According to ML-r²SCAN, lithium strontium germanate in I4̄2m has an atomisation energy per atom of 5.0 eV/atom.